Output of a DFT surrogate for possibly hypothetical materials (not first-principles results)

When La2MoThO8 (P21/c, no. 14) is calculated with ML-HSE06, the predicted energy gap is 3.61 eV. We ran ML-HSE06 on C6H14F4Sb2O2Zr (P-1, no. 2) and found that its predicted energy gap is 4.80 eV. When Ge32Se31S (Pm-3m, no. 221) is calculated with ML-HSE06, the predicted energy gap is 0.14 eV. When ZnMnSb2O8 (C2, no. 5) is calculated with ML-HSE06, the predicted energy gap is 2.99 eV. When RbNbS6 (Cc, no. 9) is calculated with ML-DD-RSH-CAM with spin-orbit coupling, the predicted energy gap is 3.31 eV. When Cs2SiO2F2 (Pc) is calculated with ML-HSE06, the predicted energy gap is 6.19 eV. We ran ML-HSE06 on Ba3ScIr2O9 (P-3m1, no. 164) and found that its predicted energy gap is 0.00 eV. We ran ML-HSE06 with spin-orbit coupling on Al6Cd3Sb3P4Pt3 (R-3, no. 148) and found that its predicted energy gap is 0.05 eV. When RbTlO2 (R-3m, no. 166) is calculated with ML-DD-r²SCANH with spin-orbit coupling, the predicted energy gap is 2.60 eV. We ran ML-HSE06 on TmGeO6 (Cmce, no. 64) (remark: 4f levels left out) and found that its predicted energy gap is 3.42 eV. We ran ML-HSE06 on Al2SeS (P3m1, no. 156) and found that its predicted energy gap is 1.88 eV. We ran ML-HSE06 on MoSn2Br12 (C2/m, no. 12) and found that its predicted energy gap is 1.48 eV.